ML-hybrid DFT (HSE06) gives C4H3ClO4 in P-1, #2 a predicted bandgap energy of 4.17 eV.